Estimates from a network trained on simulations for materials that may not exist:

monoclinic NaPbAcS3 [#11] / ML-r²SCAN+rVV10 shifted to the HSE06 gap / direct absorption onset at α = 10 μm⁻¹: 3.43 eV
K5Hf2AlCuF19 [P21/m] / ML-r²SCAN shifted to the HSE06 gap / direct absorption onset at α = 10 μm⁻¹: 4.19 eV
rhombohedral CoY2HfO6 [#146] / ML-r²SCAN+U shifted to the HSE06 gap / direct absorption onset at α = 10 μm⁻¹: 5.77 eV
rhombohedral Sr6Nb3V4Rh3O24 [#160] / ML-r²SCAN+U shifted to the HSE06 gap / direct absorption onset at α = 10 μm⁻¹: 2.29 eV
orthorhombic AlBr2F [#71] / ML-r²SCAN+rVV10 shifted to the HSE06 gap / direct absorption onset at α = 10 μm⁻¹: 6.42 eV
tetragonal Ba4In2Se2S5 [#127] / ML-r²SCAN+rVV10 shifted to the HSE06 gap / direct absorption onset at α = 10 μm⁻¹: 3.75 eV
tetragonal K2MgO4 [#141] / ML-r²SCAN shifted to the HSE06 gap / direct absorption onset at α = 10 μm⁻¹: 6.16 eV
orthorhombic CaBiAgS3 [#62] / ML-r²SCAN shifted to the HSE06 gap / direct absorption onset at α = 10 μm⁻¹: 2.73 eV
rhombohedral KPrTe2 [#166] / ML-r²SCAN+rVV10 shifted to the HSE06 gap / direct absorption onset at α = 10 μm⁻¹: 2.72 eV
trigonal CsRbIn4O7 [#162] / ML-r²SCAN shifted to the HSE06 gap / direct absorption onset at α = 10 μm⁻¹: 4.11 eV
monoclinic RbKTl2Cl4 [#10] / ML-r²SCAN+rVV10 shifted to the HSE06 gap / direct absorption onset at α = 10 μm⁻¹: 5.14 eV
LiMo8O12(PO4)8 [P-1] / ML-r²SCAN+U shifted to the HSE06 gap / direct absorption onset at α = 10 μm⁻¹: 2.61 eV